Surrogate-model predictions for materials that may not exist (not simulated directly):

Ba2Mg2B2TeO10 [No. 64] was studied in ML-r2SCAN and HSE06, where its static dielectric constant equals 10.

GaCN2 [P21/c] was studied in ML-r2SCANh, where its static dielectric constant equals 10.

Na3CaFe2(PO4)3 [No. 167] was studied in ML-r2SCAN+U and HSE06, where its static dielectric constant equals 11.

Ba2Ag2PoSF2 [No. 47] was studied in ML-r2SCAN and r2SCAN+rVV10, where its static dielectric constant equals 16.

Within ML-r²SCAN, Sr3Cu2SiSe2S4 [Fm-3m] is found to have a static dielectric constant of 13.

Within ML-r²SCAN, BaCaMgSi2O7 [No. 144] is found to have a static dielectric constant of 10.

Within ML-r²SCAN, AlCu4Sn4B3S16 [No. 74] is found to have a static dielectric constant of 13.

Within ML-r2SCAN and r2SCAN+rVV10, HgBeS2 [No. 160] is found to have a static dielectric constant of 14.

RuPoBr6 [Cm] was studied in ML-r2SCAN+rVV10, where its static dielectric constant equals 10.

KLiTiF6 [P312] was studied in ML-r²SCAN, where its static dielectric constant equals 7.

K3Cd2Cl7 [No. 85] was studied in ML-r2SCAN and r2SCAN+rVV10, where its static dielectric constant equals 8.

Within ML-r²SCAN, InNbF8 [No. 2] is found to have a static dielectric constant of 7.